Surrogate-model predictions

Crystal, Functional, Work of separation [J/m²]
AlB2-type YSi2(11-20)/C15 MgCu2(110), surrogate r2SCAN+rVV10, 2.2
chalcopyrite CaGeN2(001)/pyrochlore La2Sn2O7(100), surrogate r2SCAN+rVV10, 2.4
P-62m Pd2Si(10-10) on P-62m Pt2Ge(10-11), surrogate r2SCAN+rVV10, 3.1
orthorhombic BaAg2(011)/CsCl-type HoHg(100), surrogate r2SCAN+rVV10, 1.6